Surrogate-model predictions

According to ML-HSE06, Zr-site Si adjacent to Zr-site Sn in monoclinic ZrO2 (#14) (remark: shallow levels aren't counted) has a (+1/0) level relative to the valence band maximum of 0.76 eV.
At the ML-predicted HSE06 level, As on Hf's site next to Y on Hf's site in monoclinic HfO2 (P21/c) (remark: shallow levels aren't counted) shows a (-2/-4) level relative to the valence band maximum of 5.07 eV.
At the ML-HSE06 level, Al-site Zn adjacent to Al-site Zn in w-AlN (remark: shallow levels aren't counted) shows an acceptor ionization energy (0/-1) of 0.81 eV.
At the surrogate HSE06 level, C-site Be adjacent to Si-site F in 4H-SiC (remark: shallow levels aren't counted) shows an acceptor ionization energy (0/-1) of 1.64 eV.
At the estimated HSE06 level, O on Si's site next to interstitial Cu in zinc-blende SiGe (F-43m) (an ordered alloy) (remark: shallow levels aren't counted) shows a (+1/0) level relative to the valence band maximum of 0.61 eV.
At the estimated HSE06 level, Hf-site Ca adjacent to Hf-site Ge in monoclinic HfZrO4 (#7) (atomically ordered alloy) (remark: shallow levels aren't counted) shows a (0/-2) level relative to the valence band maximum of 1.39 eV.
At the estimated HSE06 level, a Ga vacancy adjacent to the Ni interstitial in wurtzite GaN (remark: shallow levels aren't counted) shows a (-1/-2) level relative to the valence band maximum of 2.66 eV.
According to ML-estimated HSE06, the Co interstitial adjacent to the N interstitial in Si-I (remark: shallow levels aren't counted) has a (+1/0) level relative to the valence band maximum of 0.19 eV.
According to ML-predicted HSE06, Ga-site Li adjacent to As-site Si in zinc-blende GaAs (remark: shallow levels aren't counted) has an acceptor ionization energy (0/-1) of 0.15 eV.
According to estimated HSE06, W-site Sn adjacent to the F interstitial in 2H-WSe2 (remark: shallow levels aren't counted) has an acceptor ionization energy (0/-1) of 0.03 eV.
At the ML-predicted HSE06 level, a Si vacancy adjacent to the K interstitial in alpha-quartz SiO2 (#154) (remark: shallow levels aren't counted) shows a (-1/-2) level relative to the valence band maximum of 4.85 eV.
At the ML-HSE06 level, O-site Te adjacent to the Mn interstitial in α-quartz GeO2 (#152) (remark: shallow levels aren't counted) shows a (+4/+3) level relative to the valence band maximum of 0.4 eV.
At the ML-predicted HSE06 level, La-site Ge adjacent to the Na interstitial in A-La2O3 (remark: shallow levels aren't counted) shows a (+2/0) level relative to the valence band maximum of 3.31 eV.
According to ML-estimated HSE06, Al-site Fe adjacent to Al-site Ga in α-Al2O3 (remark: shallow levels aren't counted) has a (+1/0) level relative to the valence band maximum of 1.15 eV.
According to surrogate HSE06, In-site Na adjacent to In-site Si in monoclinic InGaZnO4 (#10) (atomically ordered alloy) (remark: shallow levels aren't counted) has a (+1/0) level relative to the valence band maximum of 0.45 eV.
At the ML-predicted HSE06 level, As on Zr's site next to Y on Zr's site in ZrSiO4 (I41/amd) (remark: shallow levels aren't counted) shows a (-2/-4) level relative to the valence band maximum of 5.99 eV.